## SrGa2HfO6 (C2/c)
ML-r²SCAN results
hole effective mass: 3.13 m_0

## β-Al0.75In0.5Ga0.75O3/β-Al1.25Ga0.75O3 on β-Al0.25Ga1.75O3(010)
an ML model of a dielectric-dependent hybrid with spin–orbit coupling results
remark: this method failed a lab check
valence band offset of β-Al0.75In0.5Ga0.75O3 with respect to β-Al1.25Ga0.75O3: 0.14 eV

## stack of two BaPSe3 monolayers
ML-r2SCAN+rVV10 results
remark: this method failed a lab check
energy per unit area required to separate the layers: 0.252 J m-2

## stack of two Nb2PdSe6 monolayers
ML-r2SCAN+rVV10 results
remark: this method failed a lab check
energy per unit area required to separate the layers: 0.355 J m-2